Estimated by a model fitted to DFT

According to ML-predicted r2SCAN+rVV10, SrHg (110) on a neodymium nitride (100) substrate (remark: this method failed a lab check: work of separation) has an interfacial work of separation of 0.93 J/m².